Surrogate-model predictions

Crystal  Method  Remark  Work of separation [J/m²]
Pm-3m CoAl(110) on F-43m TiNiSn(110)  ML-r2SCAN+rVV10  this method failed a lab check: work of separation  4.35